formula & functional & remark & electron barrier from the first layer into the second [eV] \\
\hline
Hg$_{0.1875}$Cd$_{0.125}$Mg$_{0.6875}$S/Al$_{0.125}$Ga$_{0.875}$As$_{0.625}$Sb$_{0.375}$ interface on ZnSe(001) & ML-HSE06+SOC & this method failed a lab check & 0.4 \\
InP/In$_{0.625}$Al$_{0.375}$As$_{0.4375}$P$_{0.5625}$ interface on GaAs(001) & ML-HSE06+SOC & this method failed a lab check & 0.4 \\
Si0.21875Ge0.65625Sn0.125/Si0.40625Ge0.59375 on Si(001) & ML-HSE06+SOC & this method failed a lab check & 0.0 \\
In$_x$Ga$_{1-x}$Sb (x = 0.125)/CdSe interface on In$_{0.8125}$Ga$_{0.1875}$P(001) & ML-HSE06+SOC & this method failed a lab check & -0.8 \\
In0.3125Al0.3125Ga0.375P/GaAs0.875P0.125 on GaAs0.75P0.25(001) & ML-HSE06+SOC & this method failed a lab check & 0.0 \\
In$_{0.25}$Ga$_{0.75}$As$_{0.25}$Sb$_{0.75}$/In$_{0.375}$Al$_{0.3125}$Ga$_{0.3125}$As interface on GaSb(001) & ML-HSE06+SOC & this method failed a lab check & -0.1 \\
Al0.4375Ga0.5625As/In0.375Al0.625As on GaAs(001) & ML-HSE06+SOC & this method failed a lab check & -0.2 \\
In$_x$Ga$_{1-x}$As (x = 0.4375)/Si$_{1-x}$Ge$_x$ (x = 0.53125) interface on Al$_{0.5}$Ga$_{0.5}$As(001) & ML-HSE06+SOC & this method failed a lab check & 0.1 \\